Estimates for ideal, clean interfaces

With ML-r2SCAN+rVV10, we obtain for tetragonal Ti5Se4(110) with a cubic Rh2P(111) overlayer an interfacial work of separation of 1.8 J/m².
With ML-r2SCAN+rVV10, we obtain for Pm-3m RuAl(110) on Cmc21 BaZnF4(010) (remark: this method failed a lab check: work of separation) an interfacial work of separation of 0.6 J/m².
With ML-r2SCAN+rVV10, we obtain for tetragonal MgSiAs2(101) with a tetragonal AgInS2(101) overlayer an interfacial work of separation of 1.1 J/m².
Calculations on rhombohedral BiI3(01-12) with an orthorhombic PdP2O6(210) overlayer with ML-r2SCAN+rVV10 yield an interfacial work of separation of 1 J/m².
With ML-r2SCAN+rVV10, we obtain for rhombohedral Y6WO12(01-12) with a hexagonal BeO(11-20) overlayer an interfacial work of separation of 0.9 J/m².
With ML-r2SCAN+rVV10, we obtain for cubic LuMg(110) with an orthorhombic PtGe2(101) overlayer an interfacial work of separation of 3.1 J/m².
Calculations on hexagonal Pd2Si(0001) with a hexagonal Ho(0001) overlayer with ML-r2SCAN+rVV10 yield an interfacial work of separation of 3.8 J/m².
Calculations on orthorhombic BaI2(101) with a cubic Au(111) overlayer with ML-r2SCAN+rVV10 (remark: this method failed a lab check: work of separation) yield an interfacial work of separation of 0.6 J/m².
Calculations on hexagonal K3P(10-10) with a cubic Rh(111) overlayer with ML-r2SCAN+rVV10 (remark: this method failed a lab check: work of separation) yield an interfacial work of separation of 0.8 J/m².
With ML-r2SCAN+rVV10, we obtain for hexagonal WSe2(0001) with a cubic BeS(111)A overlayer an interfacial work of separation of 0.5 J/m².
Calculations on P6/mmm ThNi2(0001) on P63/mmc La(0001) with ML-r2SCAN+rVV10 yield an interfacial work of separation of 3.3 J/m².
With ML-r2SCAN+rVV10, we obtain for cubic KCl(110) with a W(110) (Im-3m) overlayer (remark: this method failed a lab check: work of separation) an interfacial work of separation of 0.5 J/m².
Calculations on P4/mbm Hf3Si2(111) on Fm-3m MgS(100) with ML-r2SCAN+rVV10 (remark: this method failed a lab check: work of separation) yield an interfacial work of separation of 1.1 J/m².
Calculations on rhombohedral Sr2NI(0001) with a cubic InP(111)A overlayer with ML-r2SCAN+rVV10 yield an interfacial work of separation of 0.6 J/m².
With ML-r2SCAN+rVV10, we obtain for cubic Dy2O3(110) with an orthorhombic LaGaO3(100) overlayer an interfacial work of separation of 1.9 J/m².
With ML-r2SCAN+rVV10, we obtain for Co(0001) on top of ZrSi2(001) (remark: this method has passed no lab check, and failed one on pairs that react) an interfacial work of separation of 3.6 J/m².
With ML-r2SCAN+rVV10, we obtain for cubic InP(110) with a tetragonal Mo3B2(100) overlayer (remark: this method failed a lab check: work of separation) an interfacial work of separation of 2.7 J/m².
With ML-r2SCAN+rVV10, we obtain for Ta(110) on top of corundum-type In2O3(01−12) (remark: this method failed a lab check: a work of adhesion's change between two substrates) an interfacial work of separation of 3.7 J/m².
Calculations on Pm-3m ZrIr3(100) on F-43m GaSb(100) with ML-r2SCAN+rVV10 (remark: this method failed a lab check: work of separation) yield an interfacial work of separation of 3.3 J/m².
With ML-r2SCAN+rVV10, we obtain for orthorhombic ScSi(010) with a TiSi2(001) (Fddd) overlayer an interfacial work of separation of 2.5 J/m².
Calculations on Au(111) on top of MoC(10−11) with ML-r2SCAN+rVV10 (remark: this method has passed no lab check, and failed one on pairs that react) yield an interfacial work of separation of 2.7 J/m².
With ML-r2SCAN+rVV10, we obtain for tetragonal Ti4O5(100) with a cubic Co2FeAl(111) overlayer an interfacial work of separation of 4.2 J/m².
With ML-r2SCAN+rVV10, we obtain for P4/nmm ZrS(001) on I-42m Cu2ZnGeS4(110) (remark: this method failed a lab check: work of separation) an interfacial work of separation of 0.6 J/m².
Calculations on cubic Si(100) with a trigonal SnSe2(0001) overlayer with ML-r2SCAN+rVV10 yield an interfacial work of separation of 1.7 J/m².
With ML-r2SCAN+rVV10, we obtain for trigonal Zr5Te6(11-20) with a cubic BaNbO3(110) overlayer an interfacial work of separation of 1.3 J/m².
Calculations on Pm-3n Nb3Pt(100) on Fm-3m CaO(100) with ML-r2SCAN+rVV10 (remark: this method failed a lab check: work of separation) yield an interfacial work of separation of 1.6 J/m².
With ML-r2SCAN+rVV10, we obtain for P-3m1 Ni2In3(01-11) on P63/m Nb3S4(11-20) an interfacial work of separation of 1.1 J/m².
With ML-r2SCAN+rVV10, we obtain for CuZn(110) on top of Y2Si2O7(110) (remark: this method failed a lab check: a work of adhesion's change between two substrates) an interfacial work of separation of 0.9 J/m².
With ML-r2SCAN+rVV10, we obtain for cubic BN(110) with a rhombohedral AlF3(01-12) overlayer an interfacial work of separation of 0.6 J/m².
Calculations on rhombohedral CdCN2(11-20) with a tetragonal CaCrO4(100) overlayer with ML-r2SCAN+rVV10 yield an interfacial work of separation of 0.5 J/m².
With ML-r2SCAN+rVV10, we obtain for Re(0001) on top of BaO(110) (remark: this method failed a lab check: a work of adhesion's change between two substrates) an interfacial work of separation of 1.4 J/m².
With ML-r2SCAN+rVV10, we obtain for Pm-3m YB6(111) on Fm-3m NdS(100) an interfacial work of separation of 1.2 J/m².